Learned estimates of DFT results for real and hypothetical materials (not first-principles results).

crystal & symmetry & functional & predicted band gap E_g [eV] \\
\hline
Sr3Ti5ZnHg3O17 & P63/m & ML-DFT-r2SCAN & 2.50 \\
ordered Ga0.125Al0.875Sb & C2 & ML-r2SCAN+rVV10 & 1.26 \\
Sc2Cd2O & P4/nmm & ML-r2SCAN+rVV10 & 0.00 \\
BaNa6Mg2Cl6O3 & Cmc21 & ML-DFT-r2SCAN & 4.26 \\
BC2P & I-42d & ML-DFT-r2SCAN & 1.87 \\
Pt3Al & P63/mmc & ML-DFT-PBEsol & 0.00 \\
Mn2Co3S & P63/mmc & ML-DFT-r2SCAN & 0.00 \\
Y4Al13ZnGa2Ni2 & P4 & ML-DFT-r2SCAN & 0.00 \\